Learned estimates of DFT results for real and hypothetical materials:

1. Sc3Zn2Ga2Pt (C2/m): ML-r2SCAN plasma frequency ωp 3.2 eV
2. orthorhombic Sc5Sb2Te2 (#63): ML-r2SCAN+rVV10 plasma frequency ωp 2.0 eV
3. LaCo2Ga2 (I4/mmm): ML-r2SCAN plasma frequency ωp 2.6 eV
4. triclinic gadolinium zinc selenide Gd6ZnSe2 (#1): ML-r2SCAN plasma frequency ωp 1.5 eV
5. monoclinic niobium tungsten oxide Nb9WO25 (#5): ML-r2SCAN+U plasma frequency ωp 0.9 eV
6. monoclinic Ba16MgZnIn4Ga4 (#12): ML-r2SCAN plasma frequency ωp 1.2 eV
7. Fe31Si12 (P321): ML-r2SCAN plasma frequency ωp 2.7 eV
8. orthorhombic magnesium gold antimonide MgAuSb4 (#58): ML-r2SCAN+rVV10 plasma frequency ωp 4.2 eV
9. cubic strontium carbide Sr2C3 (#220): ML-r2SCAN plasma frequency ωp 1.3 eV
10. orthorhombic Co5Ni6Rh intermetallic (#65): ML-r2SCAN plasma frequency ωp 5.9 eV
11. monoclinic Mg8NiZn2 intermetallic (#12): ML-r2SCAN plasma frequency ωp 5.8 eV
12. Y2MgAl6 (Pnnm): ML-r2SCAN plasma frequency ωp 3.7 eV
13. hexagonal MgGeBIr3 (#191): ML-r2SCAN plasma frequency ωp 4.6 eV
14. cubic Sc15Al4Ga2Ni3 intermetallic (#216): ML-r2SCAN plasma frequency ωp 1.0 eV
15. cubic CoIrPd6 intermetallic (#225): ML-r2SCAN plasma frequency ωp 5.1 eV
16. LiNb2B6C (P6/mmm): ML-r2SCAN plasma frequency ωp 4.6 eV
17. orthorhombic Hf4AuAl3 intermetallic (#25): ML-r2SCAN plasma frequency ωp 3.9 eV
18. Y11Rh4Mg9 (Cmmm): ML-r2SCAN plasma frequency ωp 2.5 eV
19. tetragonal ScCo4Sn6 intermetallic (#121): ML-r2SCAN plasma frequency ωp 2.7 eV
20. Ba9Ag2PdPb9 (P4/mmm): ML-r2SCAN plasma frequency ωp 2.8 eV
21. orthorhombic Ca2Ga intermetallic (#62): ML-r2SCAN plasma frequency ωp 2.0 eV
22. tetragonal Li5V3 intermetallic (#123): ML-r2SCAN plasma frequency ωp 3.1 eV
23. orthorhombic scandium cobalt boride ScCo2B6 (#71): ML-r2SCAN plasma frequency ωp 2.9 eV
24. cubic AlAg2In intermetallic (#225): ML-r2SCAN plasma frequency ωp 7.5 eV